Estimates for ideal, clean interfaces

Task: estimate the ML-estimated r2SCAN+rVV10 result for P63/mmc Zr3Al3C5(0001) on F-43m GaAs(110) (remark: this method failed a lab check: work of separation).
Answer: work of separation W_sep 1.7 J/m2

Task: estimate the ML-estimated r2SCAN+rVV10 result for Pm-3m RuAl(110) on Pnma LaScO3(100) (remark: this method failed a lab check: work of separation).
Answer: work of separation W_sep 1.6 J/m2

Q: What does ML-estimated r2SCAN+rVV10 give for C2/m TaSb2(20-1) on R-3m AgScO2(01-12) (remark: this method failed a lab check: work of separation)?
A: The work of separation W_sep is 0.7 J/m2.

Q: What does ML-estimated r2SCAN+rVV10 give for Cu2GeTe3 (101)/InSe (0001) (P63/mmc) (remark: this method failed a lab check: work of separation)?
A: The work of separation W_sep is 0.3 J/m2.

Task: estimate the ML-estimated r2SCAN+rVV10 result for Ba2BiSbO6 (0001)/monoclinic BiVO4 (11-1).
Answer: work of separation W_sep 0.9 J/m2

Q: What does ML-estimated r2SCAN+rVV10 give for Y3Ge5 (011)/TlBr (110) (remark: this method failed a lab check: work of separation)?
A: The work of separation W_sep is 0.8 J/m2.

Q: What does ML-estimated r2SCAN+rVV10 give for RuO2 (100)/TaTe2 (20-1)?
A: The work of separation W_sep is 0.4 J/m2.

Task: estimate the ML-estimated r2SCAN+rVV10 result for YB2 (11-20)/SrNbO3 (010).
Answer: work of separation W_sep 2.2 J/m2

Task: estimate the ML-estimated r2SCAN+rVV10 result for CsPbCl3 (100)/rhombohedral CuAlO2 (01-12).
Answer: work of separation W_sep 0.6 J/m2

Q: What does ML-estimated r2SCAN+rVV10 give for Ni2In3 (0001)/WSi2 (110)?
A: The work of separation W_sep is 2.3 J/m2.

Task: estimate the ML-estimated r2SCAN+rVV10 result for Cr (110) on HfC (001) (remark: this method has passed no lab check, and failed one on pairs that react).
Answer: work of separation W_sep 3.2 J/m2

Task: estimate the ML-estimated r2SCAN+rVV10 result for TiSb2 (101)/Ti2GaN (10-10).
Answer: work of separation W_sep 1.6 J/m2